These calculated values have been blurred a little, so none is exact

- silicon, complex of substitutional S on the Si sublattice and Zn in place of one Si atom: approximate HSE06 binding energy (positive if they attract) (between neutral defects) 3.76 eV
- crystalline InGaZnO4, with Ga and Zn ordered in rows, complex of an empty Ga lattice site and Li at a site normally held by Zn at nearest-neighbour separation: approximate HSE06 (remark: Li_Zn–v_Ga(-3) can rearrange into a lower defect; Li_Zn–v_Ga can rearrange into a lower defect; v_Ga(-2) can rearrange into a lower defect; v_Ga can rearrange into a lower defect) energy lowering upon pairing, Li_Zn(-1) + v_Ga(-2) → Li_Zn–v_Ga(-3) -0.21 eV
- 4H-SiC (P63mc), first-neighbour pair formed by Sc substituting for Si and Be occupying one Si site: approximate HSE06 (remark: Be_Si–Sc_Si(+1) can rearrange into a lower defect; Be_Si–Sc_Si can rearrange into a lower defect) E(+1/0) − E_VBM 0.14 eV
- beta-Ga2O3, magnesium at a gallium site next to sulfur replacing an oxygen atom: approximate HSE06 (remark: S_O(+4) may not be converged; the host may rearrange around S_O(+4)) binding energy for Mg_Ga(-1) + S_O(+4) → Mg_Ga–S_O(+3) 2.73 eV
- monoclinic ZrO2 (P21/c), La on Zr's site next to Ti on Zr's site: approximate HSE06 reaction energy gain for La_Zr(-1) + Ti_Zr(0) → La_Zr–Ti_Zr(-1) 0.66 eV
- MoS2, Ga_i with charge +1, bulk 2H: approximate r2SCAN (remark: r2SCAN's barrier changed by -0.12 eV from the smaller supercell to the larger, so it may not be converged in the cell's size) activation energy for migration (within the (0 0 1) plane) 0.79 eV
- HfO2 (Pca21), vacant O site in the first coordination shell of the Hf vacancy: approximate HSE06 (remark: v_Hf–v_O(-4) may not be converged) transition level above valence band (-3/-4) 5.63 eV
- rutile SnO2 (P42/mnm), Nb_Sn substitutional defect in the first coordination shell of Sb occupying one Sn site: approximate HSE06 binding energy in the neutral charge state -0.69 eV
- alpha-Al2O3, nearest-neighbor pair of a V_Al vacancy and Cl on the O site: approximate HSE06 (remark: Cl_O–v_Al can rearrange into a lower defect; v_Al can rearrange into a lower defect) binding energy (positive if they attract) (Cl_O(+1) + v_Al(-2) → Cl_O–v_Al(-1)) 3.15 eV
- rock-salt MgO, Li on Mg's site next to Sc on Mg's site: approximate HSE06 energy lowering upon pairing, Li_Mg(-1) + Sc_Mg(+1) → Li_Mg–Sc_Mg(0) 0.46 eV
- rhombohedral LiTaO3, Cl interstitial with charge -1: approximate r2SCAN (remark: In r2SCAN another form that isn't compact lies up to 0.3 eV below the one that the barrier counts from) migration barrier (in all three dimensions) 1.06 eV
- rhombohedral LaAlO3, S_O bound to a nearest-neighbour O vacancy in charge state +2: approximate HSE06 migration enthalpy (in all three dimensions) 1.38 eV
- cuprite (Cu2O), nearest-neighbor pair of a missing O atom and substitutional Cl on the O sublattice: approximate HSE06 binding energy (Fermi level at mid-gap) 0.21 eV
- anatase TiO2 (I41/amd), Nb substituting for Ti directly beside the Ti vacancy: approximate HSE06 (remark: the host may rearrange around Nb_Ti–v_Ti(+2); the host may rearrange around Nb_Ti–v_Ti(+1)) location of ε(+2/+1) above the valence band edge 0.69 eV
- zircon, ZrSiO4, nearest-neighbor pair of substitutional N on the O sublattice and La substituting for Zr: approximate HSE06 ε(0/-1) − E_V 1.35 eV
- C (Fd-3m), Ga migration by the interstitial mechanism, diamond-cubic, charge +1: approximate HSE06 migration barrier (along [0 1 1]) 3.16 eV
- InGaAs2, interstitial Mo atoms in the +2 charge state, ordered zinc-blende, unpaired electrons: 2: approximate r2SCAN (remark: The search reached its limit of time before it had tried every likely hop, so a lower path is likelier than usual; If the spin changes on the way, to 4 unpaired electrons, the barrier in r2SCAN could be as low as 0.62 eV; If the spin changes on the way, to 4 unpaired electrons, the barrier in HSE06 could be as low as 0.62 eV) rate-limiting migration barrier (within the (0 0 1) plane) 0.73 eV
- zinc-blende GaAs (F-43m), nearest-neighbor pair of C at an As site and Be substituting for Ga: approximate HSE06 neutral-state association energy -0.14 eV
- bixbyite Y2O3, N in place of one O atom beside a Ge_Y substitution: approximate HSE06 binding energy associated with Ge_Y(+1) + N_O(-1) → Ge_Y–N_O(0) 1.64 eV
- wurtzite GaN (P63mc), Ca-on-Ga substitution in the first coordination shell of a single P atom replacing N: approximate HSE06 (remark: Ca_Ga–P_N can rearrange into a lower defect) charge-conserving binding energy for Ca_Ga(0) + P_N(0) → Ca_Ga–P_N(0) 0.32 eV
- beta-Si3N4, Mg on Si's site next to O on N's site: approximate HSE06 thermodynamic charge transition level (+1/0) from the valence band -0.27 eV
- low quartz (SiO2), extra, interstitial H atom beside As in place of one Si atom: approximate HSE06 binding energy (positive if they attract) (As_Si(-1) + H_i(+1) → As_Si–H_i(0)) 3.23 eV
- zinc-blende SiGe, complex of the F_i defect and the B_Ge substitutional defect at nearest-neighbour separation, an ordered alloy: approximate HSE06 (remark: B_Ge–F_i(0) can rearrange into a lower defect; B_Ge–F_i can rearrange into a lower defect; F_i(+1) can rearrange into a lower defect; F_i can rearrange into a lower defect) energy released by the reaction B_Ge(-1) + F_i(+1) → B_Ge–F_i(0) 0.71 eV
- wurtzite AlN, B-on-Al substitution directly beside a single Y atom replacing Al: approximate HSE06 energy of the 0/-1 transition above the valence band top 4.83 eV
- hexagonal La2O3 (P-3m1), O_i interstitial: approximate HSE06 (remark: the host may rearrange around O_i(+2)) depth of the +2/0 level below the CBM 4.96 eV
- zinc-blende ZnSe, Cl_Se-H_i pair: approximate HSE06 binding energy of the neutral pair 2.34 eV
- diamond-cubic Ge (Fd-3m), In_Ge-P_Ge complex: approximate HSE06 binding energy (positive if they attract) (between neutral defects) 1.65 eV
- wurtzite BeO, extra, interstitial H atom paired with a H atom at an interstitial site: approximate HSE06 0/-2 level relative to the VBM 7.04 eV
- In2O3 (Ia-3), +2 state of interstitially diffusing Cu, bixbyite, unpaired electrons: 1: approximate r2SCAN kinetic barrier to long-range diffusion (in all three dimensions) 0.26 eV
- Nb, He_int, bcc: approximate r2SCAN kinetic barrier to long-range diffusion (in all three dimensions) 0.32 eV
- Hf0.5Zr0.5O2 in hafnia's polar orthorhombic form, with Hf and Zr in alternate (001) planes, nearest-neighbour pair of La substituting for Hf and La on the Hf sublattice: approximate HSE06 (remark: the host may rearrange around La_Hf–La_Hf(+2); La_Hf–La_Hf can rearrange into a lower defect; the host may rearrange around La_Hf(+1)) association energy for La_Hf(+1) + La_Hf(+1) → La_Hf–La_Hf(+2) 0.16 eV
- bulk hexagonal BN, 0 state of S in interstitial configuration: approximate HSE06 migration barrier (within the (0 0 1) plane) 0.19 eV